Note: every value here is a machine-learned estimate of the named method's result; none was calculated or measured. Some random noise has been added.

Density functional theory with ML-predicted r2SCAN meta-GGA puts the impurity-modified work of separation for Pb(111) deposited over nitrogen at 1 monolayer coverage on Ti-terminated 211 MAX-type Ti2AlC(0001) (remark: not checked against measurements) at 1.05 J/m².
With the ML-predicted r2SCAN meta-GGA functional, the relaxed separation work (lower of the values for leaving the impurity on the film or on the substrate) for the Pt(001)-on-TiO2(100) (rutile type) interface carrying manganese at an areal density of 13.6 nm^-2 (remark: not checked against measurements) works out to 1.80 J/m².
If ML-predicted r2SCAN meta-GGA is used for a layer of Rh(111) on a substrate of rock salt-type LiF(110) with 3.8e14 atoms/cm² of hydrogen sandwiched between them (remark: not checked against measurements), the resulting relaxed work of separation is about 0.3 J/m².
For the relaxed work of separation (impurity left on the energetically preferred surface) for the Co(0001)/Ga2O3(100) (β-gallia type) junction incorporating 3.8e14 atoms/cm² of sulfur (remark: not checked against measurements), the ML-predicted r2SCAN meta-GGA value is about 0.2 J/m².
For a layer of Co(0001) on a substrate of orthorhombic perovskite-type LaScO3(100) with hydrogen at 0.43 monolayer coverage sandwiched between them (remark: not checked against measurements), the relaxed work of separation at the ML-predicted r2SCAN meta-GGA level of theory is about 0.8 J/m².
The ML-predicted r2SCAN meta-GGA functional places the relaxed adhesion energy (work per area to split the interface, minimized over which surface keeps the impurity) for Li(110) deposited over hydrogen at 1/3 monolayer coverage on Nb-terminated aluminium diboride-type NbB2(0001) (remark: not checked against measurements) at 1.9 J/m².
